{"formula": "cubic Cu3TaS4(110) with a cubic KCl(100) overlayer", "xc": "ML-r²SCAN+rVV10 with HSE06 band edges", "Ev(KCl) - Ev(Cu3TaS4) [eV]": -2.65}
{"formula": "Na5(NbO4)Te", "sg": "P4/nmm", "xc": "ML-r2SCAN meta-GGA", "remark": "without LO-TO splitting", "maximum zone-center phonon frequency (no LO-TO splitting) [1/cm]": 834}
{"formula": "Ba-Ca-Cu-Ru compound BaCaCu5Ru", "sg": "#139", "xc": "ML-r2SCAN meta-GGA", "predicted electronic band gap [eV]": 0.00}
{"formula": "La in Pt at 550 K", "xc": "ML-r2SCAN meta-GGA", "Gibbs energy of GB segregation [eV]": -1.41}
{"formula": "Ba-Sc-Pd compound BaSc2Pd9", "sg": "#123", "xc": "ML-r2SCAN meta-GGA", "unscreened plasma frequency [eV]": 3.66}
{"formula": "Al2GeS2Br5Cl", "sg": "#8", "xc": "ML-r²SCAN+rVV10", "predicted electronic band gap [eV]": 2.61}
{"formula": "cubic BaF2(110) with an orthorhombic Ag2SeO4(011) overlayer", "xc": "ML-r²SCAN+rVV10 with HSE06 band edges", "Ev(Ag2SeO4) - Ev(BaF2) [eV]": 2.88}
{"formula": "InGaN2", "sg": "Pmc21", "case": "Mg on In's site", "xc": "ML-HSE06 hybrid DFT", "remark": "further charges may be stable", "(0/−) charge transition level above the VBM [eV]": 0.06}